| formula | space group | system | theory | result |
|---|---|---|---|---|
| hexagonal Mn3Au10 | P6_3/mmc | (0001) slab | ML-r²SCAN | surface energy 1.02 J/m2 |
| tetragonal MgPdCu2 | P4/mmm | - | ML-r²SCAN | plasma frequency 6.30 eV |